Properties predicted by machine learning for known or invented materials.

Q: What does ML-HSE give for Sr2SmAs2S7 (C2/c) (remark: 4f levels left out)?
A: The predicted smallest direct gap including spin–orbit coupling (SOC) is 2.81 eV.

Task: estimate the ML-HSE result for Cs2Ag2UTe4 (C2/m).
Answer: predicted smallest direct gap including spin–orbit coupling (SOC) 1.21 eV

Task: estimate the ML-r2SCAN+rVV10 result for K3Rb3CaI8 (R-3m).
Answer: predicted smallest direct gap including spin–orbit coupling (SOC) 4.17 eV

Q: What does ML-r2SCAN+rVV10 give for Pb2Sb2S5 (P21/c)?
A: The predicted smallest direct gap including spin–orbit coupling (SOC) is 1.32 eV.

Q: What does ML-GW (G0W0 from r2SCAN) give for Cu2Ga2TeS3 (C2)?
A: The predicted smallest direct gap including spin–orbit coupling (SOC) is 1.33 eV.

Task: estimate the ML-GW (G0W0 from r2SCAN) result for C3H3O2N4I (R3m).
Answer: predicted smallest direct gap including spin–orbit coupling (SOC) 5.25 eV

Task: estimate the ML-r2SCAN+rVV10 result for Bi3InSe6 (Cmc21).
Answer: predicted smallest direct gap including spin–orbit coupling (SOC) 0.73 eV

Q: What does ML-GW (G0W0 from r2SCAN) give for Be4GeTe5 (P3m1)?
A: The predicted smallest direct gap including spin–orbit coupling (SOC) is 1.97 eV.

Q: What does ML-r2SCAN+rVV10 give for Mn2Cl3F (Pmm2)?
A: The predicted smallest direct gap including spin–orbit coupling (SOC) is 3.24 eV.

Task: estimate the ML-r2SCAN+rVV10 result for rubidium calcium bromide (Pm-3m).
Answer: predicted smallest direct gap including spin–orbit coupling (SOC) 4.87 eV

Q: What does ML-HSE give for YGaNi2GeTe6 (I-42m)?
A: The predicted smallest direct gap including spin–orbit coupling (SOC) is 0.76 eV.

Q: What does ML-r2SCAN+rVV10 give for Ca2CdSbAs (P2_1/m)?
A: The predicted smallest direct gap including spin–orbit coupling (SOC) is 0.89 eV.

Task: estimate the ML-GW (G0W0 from r2SCAN) result for CaCd2Se3 (Imm2).
Answer: predicted smallest direct gap including spin–orbit coupling (SOC) 2.75 eV

Q: What does ML-HSE give for Li2TlBiCl6 (R-3)?
A: The predicted smallest direct gap including spin–orbit coupling (SOC) is 3.19 eV.

Task: estimate the ML-HSE result for GaPSe4 (P-1).
Answer: predicted smallest direct gap including spin–orbit coupling (SOC) 2.34 eV

Task: estimate the ML-r2SCAN+rVV10 result for Rb2CdOF2 (Immm).
Answer: predicted smallest direct gap including spin–orbit coupling (SOC) 2.08 eV